Estimated by a model fitted to DFT

Calculations on Rh(111) bonded to MoC(10−11) with ML-estimated r2SCAN+rVV10 (remark: this method has passed no lab check, and failed one on pairs that react) yield a work of separation of 4.59 J/m^2. With ML-estimated r2SCAN+rVV10, we obtain for Pm-3m Pd3Sn(110) on Fddd TiSi2(111) a work of separation of 3.65 J/m^2. Calculations on NdCd(110) [Pm-3m]/WB(001) [I4_1/amd] with ML-estimated r2SCAN+rVV10 yield a work of separation of 2.9 J/m^2. Calculations on Y2BiO2(101) [I4/mmm]/Si(111) [Fd-3m] with ML-estimated r2SCAN+rVV10 (remark: this method failed a lab check: work of separation) yield a work of separation of 2.03 J/m^2. Calculations on Lu(0001) [P6_3/mmc]/LaCd(111) [Pm-3m] with ML-estimated r2SCAN+rVV10 yield a work of separation of 2.05 J/m^2. With ML-estimated r2SCAN+rVV10, we obtain for In(101) [I4/mmm]/Rb2HgO2(001) [I4/mmm] (remark: this method failed a lab check: work of separation) a work of separation of 0.28 J/m^2. With ML-estimated r2SCAN+rVV10, we obtain for Na(110) [Im-3m]/SiC(110) [F-43m] (remark: this method failed a lab check: work of separation) a work of separation of 1.11 J/m^2. With ML-estimated r2SCAN+rVV10, we obtain for TiSb2(110) [I4/mcm]/LaS(100) [Fm-3m] a work of separation of 1.42 J/m^2. With ML-estimated r2SCAN+rVV10, we obtain for I41/amd LuVO4(110) on Pna21 ZnSiN2(100) a work of separation of 1.24 J/m^2. Calculations on Ru5Si3(010) [Pbam]/HfC(100) [Fm-3m] with ML-estimated r2SCAN+rVV10 yield a work of separation of 3.01 J/m^2. With ML-estimated r2SCAN+rVV10, we obtain for Ag(111) on Co-ended CoSi(111) (FeSi structure) (remark: this method has passed no lab check, and failed one on pairs that react) a work of separation of 2.14 J/m^2. Calculations on Im-3m Mo(100) on R-3m Sb2Te3(0001) with ML-estimated r2SCAN+rVV10 (remark: this method failed a lab check: work of separation) yield a work of separation of 2.67 J/m^2.